Estimates, from a fitted model

# ML-estimated C13 [GPa]
Re₅SiO₂ 212
tin bismuth sulfide (Sn₂Bi₆S₁₁) 22.0
lithium yttrium chloride (LiYCl₄) 19.4
terbium mercury oxide (Tb₄Hg₃O₉) 79
titanium cadmium oxide (Ti₃Cd₂O₈) 113
Mg₀.₉₂In₀.₀₈ intermetallic 23.6
Dy₀.₈₅Er₀.₁₅ intermetallic 24.2
CeIn₂ intermetallic (space group P6₃/mmc) 31.1
La₀.₂Zr₀.₈Al₃ intermetallic 48.0